Surrogate-model predictions

With surrogate r2SCAN+rVV10, we obtain for YRh2(100) grown on trigonal La2O3(01-11) (remark: this method failed a lab check: work of separation) an interface separation energy of 1.47 J/m^2.

Calculations on YAlO3(100) grown on ZrS3(001) with surrogate r2SCAN+rVV10 yield an interface separation energy of 0.49 J/m^2.

Calculations on a Zr(0001)/Ta-terminated tungsten carbide-structured TaN(0001) stack with surrogate r2SCAN+rVV10 (remark: this method has passed no lab check, and failed one on pairs that react) yield a work of interfacial separation per unit area of 4.63 J/m^2.

With surrogate r2SCAN+rVV10, we obtain for V3Ge(110) grown on MgAu(110) an interface separation energy of 2.89 J/m^2.

With surrogate r2SCAN+rVV10, we obtain for BiOI(001) grown on ZnTe(110) an interface separation energy of 0.15 J/m^2.

Calculations on Nb(100) grown on LaRh(010) with surrogate r2SCAN+rVV10 yield an interface separation energy of 2.39 J/m^2.

Calculations on HfW2(100) grown on BaMg2P2(0001) with surrogate r2SCAN+rVV10 (remark: this method failed a lab check: work of separation) yield an interface separation energy of 2.75 J/m^2.

Calculations on ThN(100) grown on Ca2Nb2O7(110) with surrogate r2SCAN+rVV10 (remark: this method failed a lab check: work of separation) yield an interface separation energy of 1.77 J/m^2.

Calculations on Cd(10-10) grown on Au(110) with surrogate r2SCAN+rVV10 yield an interface separation energy of 2.17 J/m^2.

Calculations on Zn(0001) grown on TiAlN2(001) [rock salt (100)] with surrogate r2SCAN+rVV10 yield an interface separation energy of 1.58 J/m^2.

With surrogate r2SCAN+rVV10, we obtain for hexagonal GaN(10-10) grown on K3Bi(10-10) an interface separation energy of 0.91 J/m^2.

Calculations on an In(101)/β-silicon nitride-structured Si3N4(10−10) stack with surrogate r2SCAN+rVV10 (remark: this method failed its lab check) yield a work of interfacial separation per unit area of 1.01 J/m^2.